## BiAlP10O28 (space group Pnma, No. 62), (210) slab
ML-r²SCAN+rVV10 results
E_vac − E_VBM: 8.03 eV

## largely disordered Ta3Ba electrode on a-SiO2
ML-r2SCAN results
remark: a learned potential made the glass; this method failed a lab check
WF_eff: 2.85 eV